Surrogate-model predictions

compound & symmetry & system & functional & remark & result \\
\hline
MgO & Fm-3m & As on O's site next to interstitial Cu & ML-HSE06 & - & binding energy E$_b$ (positive if bound) for (As$_\text{O}$–Cu$_\text{i}$)$^{•}$ from As$_\text{O}^{×}$ + Cu$_\text{i}^{•}$ 1.12 eV \\
baddeleyite (zirconia) & - & Zn–Fe complex (ZnZr–FeZr) & estimated HSE06 & shallow levels aren't counted & acceptor ionization energy (0/-1) 1.21 eV \\
Si (silicon) & - & Co–Te complex (Co$_\text{i}$–Te$_\text{Si}$) & ML-HSE06 & - & binding energy E$_b$ (positive if bound) for Fermi level in the middle of the gap -0.15 eV \\
β-Si3N4 & P63/m & Ti on Si's site next to interstitial Mn & ML-predicted HSE06 & - & binding energy E$_b$ (positive if bound) for neutral pair from neutral constituents 1.06 eV \\